Estimates for ideal, clean interfaces

- tetragonal Ni2B(110) on a cubic Li2S(111) substrate: ML-r²SCAN+rVV10 (remark: this method failed a lab check: work of separation) work of separation 1.74 J/m²
- orthorhombic BaSi2O5(100) on a rhombohedral Bi4Te3(10-14) substrate: ML-r²SCAN+rVV10 work of separation 0.34 J/m²
- Cmcm ScSi(010) on Pmn21 WTe2(001): ML-r²SCAN+rVV10 work of separation 1.02 J/m²
- Ag(111) on a Nb-terminated Nb2AlC(0001) substrate: ML-r²SCAN+rVV10 (remark: this method has passed no lab check, and failed one on pairs that react) work of separation 3.28 J/m²
- hexagonal Zr3Al3C5(0001) on a hexagonal AgCoO2(0001) substrate: ML-r²SCAN+rVV10 (remark: this method failed a lab check: work of separation) work of separation 2.41 J/m²
- P42/mnm IrO2(100) on Pnma SrTa2O6(100): ML-r²SCAN+rVV10 (remark: this method failed a lab check: work of separation) work of separation 1.93 J/m²
- Nb(110) on a Mo-terminated Mo2B(001) substrate: ML-r²SCAN+rVV10 (remark: this method has passed no lab check, and failed one on pairs that react) work of separation 5.17 J/m²
- Pm-3m LaSn3(100) on Fm-3m Au(111): ML-r²SCAN+rVV10 work of separation 2.07 J/m²
- hexagonal Pt2B(0001) on a cubic Si(100) substrate: ML-r²SCAN+rVV10 (remark: this method failed a lab check: work of separation) work of separation 3.42 J/m²
- monoclinic Li3TaO4(001) on a cubic RbAu(100) substrate: ML-r²SCAN+rVV10 work of separation 0.45 J/m²
- C15 HfMo2(110) on a hexagonal LaGa2(0001) substrate: ML-r²SCAN+rVV10 work of separation 3.78 J/m²
- orthorhombic CaB2O4(001) on a hexagonal ZnS(10-10) [4H polytype] substrate: ML-r²SCAN+rVV10 work of separation 0.41 J/m²
- tetragonal Zr3Te(101) on a cubic Sc3InN(111) substrate: ML-r²SCAN+rVV10 work of separation 2.4 J/m²
- P6/mmm YCu5(11-21) on I4/mmm WSi2(101): ML-r²SCAN+rVV10 work of separation 3.25 J/m²
- tetragonal TaAs(101) on a monoclinic TaSe3(001) substrate: ML-r²SCAN+rVV10 work of separation 1.09 J/m²
- Li(110) on a SnO(001) substrate: ML-r²SCAN+rVV10 (remark: this method failed a lab check: a work of adhesion's change between two substrates) work of separation 0.66 J/m²
- γ-Sr2GeSe4(010) on a tetragonal CuAlS2(110) substrate: ML-r²SCAN+rVV10 work of separation 0.78 J/m²
- orthorhombic Pd7Se4(100) on an orthorhombic NiGe(011) substrate: ML-r²SCAN+rVV10 work of separation 2.42 J/m²
- α-Pt2Si(100) on a rhombohedral KHoS2(10-14) substrate: ML-r²SCAN+rVV10 (remark: this method failed a lab check: work of separation) work of separation 1.11 J/m²
- orthorhombic Cu2GeTe3(101) on a B2 TiRe(111) substrate: ML-r²SCAN+rVV10 work of separation 3.49 J/m²
- β-Mn-type Mo3Al2C(110) on an orthorhombic Nb2B3(010) substrate: ML-r²SCAN+rVV10 work of separation 4.58 J/m²
- Fm-3m Ac(100) on Fd-3m ScNi2(110): ML-r²SCAN+rVV10 work of separation 2.78 J/m²
- tetragonal TiSb2(112) on a rhombohedral Cs2O(0001) substrate: ML-r²SCAN+rVV10 (remark: this method failed a lab check: work of separation) work of separation 0.5 J/m²
- cubic ScPt(110) on a D0a TaNi3(100) substrate: ML-r²SCAN+rVV10 work of separation 3.68 J/m²